Surrogate-model predictions

beta-Si3N4, Ti on the Si site beside substitutional Te on the N sublattice | surrogate HSE06 (remark: shallow levels aren't counted) | location of ε(+3/+2) above the valence band edge: 0.18 eV
alpha-quartz SiO2 (P3221), Ge on Si's site next to interstitial Li | estimated HSE06 (remark: shallow levels aren't counted) | transition level above valence band (+1/-1): 5.45 eV
zinc-blende GaAs, Ga occupying one As site adjacent to the F interstitial | ML-HSE06 (remark: shallow levels aren't counted) | distance of the -2/-3 level below the conduction band: 0.09 eV
B1 MgO, C_Mg-F_O pair | ML-predicted HSE06 | complex binding energy for total charge -2: 2.38 eV
C (Fd-3m), single Si atom replacing C with a single Ti atom replacing C as its nearest neighbour | ML-predicted HSE06 | binding energy (positive if they attract) (between neutral defects): -2.06 eV
diamond cubic Si (Fd-3m), extra, interstitial Ni atom beside a Ni_i interstitial | ML-estimated HSE06 | pair binding energy for a Fermi level at the conduction band's bottom: 0.12 eV
wurtzite AlN (P63mc), 1NN complex of O occupying one N site with Re substituting for Al | ML-predicted HSE06 | defect-pair binding energy for O_N(+1) + Re_Al(0) → O_N–Re_Al(+1): 0.36 eV
4H-silicon carbide, pair made of a vanadium-on-Si substitution and an Al-on-C substitution | ML-estimated HSE06 hybrid DFT (remark: shallow levels aren't counted) | transition level above valence band (0/-1): 2.12 eV